Machine-learning estimates, not calculations

polar orthorhombic HfO2 [Pca21], substitutional Re on the Hf sublattice paired with Si substituting for O; ML-predicted HSE06 (remark: shallow levels aren't counted); (+8/+7) level measured from the valence band maximum: 1.69 eV